Machine-learning estimates, not calculations

a cubic KMgF3(100)/tetragonal AgLaOS(102) junction was studied in ML-estimated r2SCAN+rVV10, where its work of separation equals 1 J/m².

a CrB-type TaB(010)/thortveitite-type In2Si2O7(010) junction was studied in ML-estimated r2SCAN+rVV10 (remark: this method failed a lab check: work of separation), where its work of separation equals 3.36 J/m².

an AlB2-type YSi2(11-20)/orthorhombic TlAgTe(100) junction was studied in ML-estimated r2SCAN+rVV10 (remark: this method failed a lab check: work of separation), where its work of separation equals 0.79 J/m².

Within ML-estimated r2SCAN+rVV10, a trigonal Ag2F(01-11)/monoclinic Nb6C5(021) junction is found to have a work of separation of 2.56 J/m².

Within ML-estimated r2SCAN+rVV10, a hexagonal K3P(10-10)/perovskite LaRhO3(110) junction is found to have a work of separation of 1.36 J/m².

Within ML-estimated r2SCAN+rVV10, a bcc W(111)/cubic Pd13Te3(111) junction is found to have a work of separation of 5.13 J/m².

Pnma Ir2Si(100) on F-43m AlAs(110) was studied in ML-estimated r2SCAN+rVV10 (remark: this method failed a lab check: work of separation), where its work of separation equals 3.04 J/m².

Within ML-estimated r2SCAN+rVV10, a tetragonal TiAl(001)/fcc Cu(111) junction is found to have a work of separation of 3.99 J/m².

a L10 MnPt(101)/trigonal SrMg2Bi2(0001) junction was studied in ML-estimated r2SCAN+rVV10 (remark: this method failed a lab check: work of separation), where its work of separation equals 1.56 J/m².

a hexagonal ScTe(10-10)/rhombohedral RbLuSe2(0001) junction was studied in ML-estimated r2SCAN+rVV10 (remark: this method failed a lab check: work of separation), where its work of separation equals 0.18 J/m².

a tetragonal BiOBr(001)/cubic CdTe(110) junction was studied in ML-estimated r2SCAN+rVV10, where its work of separation equals 0.17 J/m².

Within ML-estimated r2SCAN+rVV10, AgMg(110) on top of YOF(0001) (remark: this method failed a lab check: a work of adhesion's change between two substrates) is found to have a work of separation of 0.59 J/m².